Neural-network predictions for real and hypothetical materials (not simulated directly):

Calculations on P63/mmc Mg(0001) on R-3m RbDyS2(0001) with ML-r2SCAN+rVV10 with HSE06 band edges (remark: this method failed a lab check; 4f levels left out) yield an n-type barrier height of 2.98 eV.
With ML-HSE06 + spin-orbit coupling, we obtain for the AlAs$_{1-x}$Sb$_{x}$ (x = 0.375)/In$_{x}$Ga$_{1-x}$P (x = 0.625) heterojunction, (001) orientation, at the in-plane lattice constant of GaSb (remark: this method failed a lab check) a band offset VBM(AlAs$_{0.625}$Sb$_{0.375}$) − VBM(In$_{0.625}$Ga$_{0.375}$P) of 0.11 eV.
With ML-HSE06, we obtain for interstitial F in Rb2NbF7 (C2/c) (remark: further charges may be stable) an acceptor ionization energy (0/-1) of 2.47 eV.
With ML-r2SCAN+rVV10 with HSE06 band edges, we obtain for rhombohedral RbErO$_{2}$(0001) grown on cubic bismuth stannate (110) (remark: 4f levels left out) a band offset VBM(RbErO$_{2}$) − VBM(Bi$_{2}$Sn$_{2}$O$_{7}$) of 1.93 eV.
With ML-r2SCAN with hybrid band edges, we obtain for the ML tungsten diselenide–Si$_{0.8}$Er$_{0.2}$O$_{1.9}$ interface (remark: a learned potential made the glass; this method failed a lab check; 4f levels left out) a band offset CBM(Si$_{0.8}$Er$_{0.2}$O$_{1.9}$) − CBM(WSe$_{2}$) of 2.00 eV.
Calculations on a-Mo–Al–B (45 at.% Mo, 11 at.% Al and 44 at.% B) with ML-r2SCAN (remark: a learned potential made the glass; the modulus is about 15% above a fully relaxed glass's) yield a Young's modulus of elasticity of 255 GPa.
With ML-r2SCAN+rVV10 with HSE06 band edges, we obtain for R-3m Bi2Te3(0001) on P63/mmc SrCuAs(10-12) a band offset VBM(Bi$_{2}$Te$_{3}$) − VBM(SrCuAs) of -1.15 eV.
With ML-r2SCAN, we obtain for Nb$_{5}$GaSi$_{2}$ (No. 140) an estimated band gap E$_{g}$ of 0.00 eV.
With ML-r2SCAN with HSE06's shift, we obtain for amorphous Al62Fe21Ca17 oxide (remark: a learned potential made the glass; this method failed a lab check) an estimated optical band gap E$_{g}$ from the Tauc plot of 4.45 eV.
With ML-r2SCAN, we obtain for the dilute limit of Bi doping in Ir (No. 229) an enthalpy of dissolution of the solute from its elemental form of 2.96 eV.
With ML-r2SCAN, we obtain for orthorhombic Cr4ZnB4 (Immm) a shear modulus of elasticity of 176 GPa.
Calculations on Se-site F (F$_{Se}$) in InSiSe$_{3}$ (No. 162) with ML-HSE06 (remark: further charges may be stable) yield a (+1/0) donor level above the valence band of 1.59 eV.